ML-DFT (r2SCAN) gives tetragonal LaRhAl4Si2 (P4/mmm) a width of hyperbolic range of 0.000 eV.
ML-DFT (r2SCAN) predicts that tetragonal Sr7Y6ZnIn2 (I4/mmm) has a width of hyperbolic range of 0.000 eV.
ML-DFT (r2SCAN) gives rhombohedral CsCa2Ag2In2 (R-3m) a width of hyperbolic range of 0.000 eV.
ML-DFT (r2SCAN) gives tetragonal NbVAl6 (P4/mmm) a width of hyperbolic range of 0.000 eV.
ML-DFT (r2SCAN) predicts that tetragonal Ca4Th8SiGe14Pd3 (P-4m2) has a width of hyperbolic range of 0.000 eV.
ML-r2SCAN+rVV10 gives AgLa4Y3Se8 (R-3m) a width of hyperbolic range of 0.000 eV.
ML-DFT (r2SCAN) gives tetragonal Ru3Ga4Se (P4/mmm) a width of hyperbolic range of 0.001 eV.
ML-DFT (r2SCAN) gives HoMg2Co9 (R-3m) a width of hyperbolic range of 0.000 eV.
ML-DFT (r2SCAN) gives BaAu2SnGe (P4/nmm) a width of hyperbolic range of 0.000 eV.
ML-DFT (r2SCAN) gives orthorhombic Sr2Ru4Sn3 (Cmce) a width of hyperbolic range of 0.000 eV.
ML-DFT (r2SCAN) gives monoclinic Pd2Ag5Au5 (C2/m) a width of hyperbolic range of 0.000 eV.
ML-DFT (r2SCAN) predicts that orthorhombic NbV2Mo3B4 (Amm2) has a width of hyperbolic range of 0.000 eV.